Neural-network predictions for materials that may not exist (not calculations):

[ML-DFT (r2SCAN)] Pd6GaAl [P4/mmm, no. 123]: Drude plasma frequency = 4.97 eV
[ML-r²SCAN+rVV10] P63/mmc Zr2InN(0001) on R-3m Sr2NBr(10-14) (remark: this method failed a lab check): work of separation per unit area = 1.42 J/m²
[ML-r²SCAN with HSE06 band edges] Na5Nd4Si4O16F [I-4], Au on Na's site, in the growth that favours it most (remark: further charges may be stable): formation energy with the Fermi level at midgap = 1.33 eV
[ML-DFT (r2SCAN)] Co13Pt3 [R3m]: incompressibility = 220 GPa
[ML-r²SCAN with HSE06's shift] melt-quenched amorphous Mg–Sb–Se–S (12 at.% Mg, 39 at.% Sb, 26 at.% Se and 23 at.% S) (remark: a learned potential made the glass; this method failed a lab check): estimated Tauc optical gap = 1.24 eV
[ML-r²SCAN+rVV10] I-42d MgGeP2(110) on Fm-3m AgBr(100) (remark: this method failed a lab check): work of separation per unit area = 0.79 J/m²
[ML-r²SCAN+rVV10] Fm-3m HoAs(100) on C2/m Zn2V2O7(110) (remark: this method failed a lab check): work of separation per unit area = 1.06 J/m²
[ML-r²SCAN with hybrid band edges] single-layer MoS2 channel with a SrO dielectric (remark: a learned potential made the glass; this method failed a lab check): CBO (SrO relative to MoS2) = 2.73 eV
[ML-DFT (r2SCAN)] cobalt in titanium at 600 K: free energy of grain boundary segregation = -0.66 eV
[ML-r²SCAN+rVV10] I4/mmm La2BiO2(103) on P42/mnm SnO2(100) (remark: this method failed a lab check): work of separation per unit area = 1.56 J/m²
[ML-r²SCANh] TlTaF6 [Pa-3, no. 205]: high-frequency relative permittivity = 2.41
[ML-r²SCAN+rVV10 with HSE06 band edges] trigonal Nd2O2Se(01-11) contacted by hexagonal Zr5Ge3(10-10) (remark: this method failed a lab check; 4f levels left out): electron Schottky barrier = 0.56 eV
[ML-HSE06 + spin-orbit coupling] In0.5Al0.5As0.5Sb0.5/AlP0.25Sb0.75 on GaSb(001) (remark: this method failed a lab check): VBO (In0.5Al0.5As0.5Sb0.5 relative to AlP0.25Sb0.75) = 0.01 eV
[ML-DFT (r2SCAN)] Cu2Tc3HgF18 [R-3, no. 148]: electron effective mass m* = 7.7 m0
[ML-r²SCAN with HSE06's shift] melt-quenched amorphous In–Si–Te–Se (12 at.% In, 10 at.% Si, 47 at.% Te and 31 at.% Se) (remark: a learned potential made the glass; this method failed a lab check): estimated Tauc optical gap = 0.87 eV
[ML-DFT (r2SCAN)] ZrTi3AlIn3Sn2 [P6_3/mmc, no. 194]: ΔH_f = -0.35 eV atom⁻¹